Estimates, from a fitted model

For each compound: ML-estimated band gap [eV]; ML-estimated Debye temperature [K]; ML-estimated volume per atom [Å³]; ML-estimated formation enthalpy [eV/atom]; ML-estimated thermal conductivity λ [W/(cm K)]
MnAsO: 1.44 311 15.35 -1.2 0.054
Ta₂Tl₄Te₁₁ (tantalum thallium telluride): 0.48 116 32.6 -0.29 0.0086
PbAsN₃: 2.19 272 15.42 0.41 0.0424
K₂MgO₂Te₆: 1.30 168 29.5 -0.9 0.0080
AlCe₃CuO₇ (aluminum cerium copper oxide): 2.07 400 13.48 -3.3 0.0281
ZrZnWO₆ (zirconium zinc tungsten oxide): 3.70 443 11.47 -2.6 0.0310
LuKSe₂ (lutetium potassium selenide): 3.28 232 27.7 -1.9 0.0295
CuEuInS3: 1.99 242 22.2 -1.3 0.0128
Sn₀.₈Ge₀.₂O₂: 3.82 564 11.31 -2.0 0.316
K2Hg3(SiS4)2 (Aea2): 2.82 183 25.1 -0.78 0.0061
Cd2SeO: 1.50 192 20.8 -1.0 0.0369
HfBi₂PbSO₅: 1.86 248 16.45 -1.8 0.0108
BiOCl0.19Br0.81: 2.77 174 20.3 -1.2 0.0089
Tm2MgIn2S7: 2.40 264 22.9 -1.6 0.0162
TiSeO4: 3.28 364 13.16 -2.1 0.0181
LaGaO₂ (lanthanum gallium oxide): 2.11 308 16.31 -2.7 0.0341
BaSbSe₃: 1.38 177 30.2 -1.1 0.0057
Er2TeO2 (P-3m1): 2.09 278 18.73 -3.2 0.0407
Rb2HfI6 (Fm-3m): 2.55 108 42.3 -1.4 0.0050
K2Sr(SnS3)2: 2.58 203 28.0 -1.2 0.0091
Na₂K₀.₉₅Cu₀.₀₅Sb (sodium potassium copper antimonide): 1.11 235 29.9 -0.53 0.0123
Ga₀.₉₇Al₀.₀₃As (gallium aluminum arsenide): 1.46 343 22.7 -0.42 0.189
Mg2ZnCd3Te2S4: 2.52 222 26.0 -1.0 0.0172
FeNaSe₂ (iron sodium selenide): 0.82 193 24.5 -0.73 0.0285
CdSc₀.₄Al₁.₆O₄ (cadmium scandium aluminum oxide) (I-4): 4.55 490 12.04 -2.9 0.0393
Cs₃Bi₁.₉Sb₀.₁Br₉: 2.58 122 38.5 -1.4 0.00231
Li₂MgZrTe₂O₈: 4.15 375 13.31 -2.2 0.0124
La₁.₆Nd₀.₄O₃ (lanthanum neodymium oxide): 5.08 357 16.90 -3.7 0.0215
Rb₂Si₂Hg₃S₈: 2.85 172 26.1 -0.8 0.0052
BaSBiO₂: 1.75 235 20.9 -1.9 0.0161
Pr₀.₄Al₀.₆LuSe₃ (praseodymium aluminum lutetium selenide): 1.90 229 24.8 -1.8 0.0086
Cu₂GeSe₂.₆₄S₀.₃₆: 1.00 254 21.2 -0.30 0.0113